Surrogate-model predictions

compound & system & theory & remark & result \\
\hline
polar orthorhombic HfO2 & Ni_i interstitial next to an extra, interstitial oxygen atom & estimated HSE06 & shallow levels aren't counted & ε(-2/-4) − E_V 5.55 eV \\
4H-SiC & H_i defect directly beside the Mg_C substitutional defect & ML-HSE06 & shallow levels aren't counted & +2/+1 charge-state transition energy above the VBM 0.39 eV \\
α-Al2O3 & Sn_Al-Cu_i complex & estimated HSE06 & shallow levels aren't counted & ε(+4/+3) − E_V 0.29 eV \\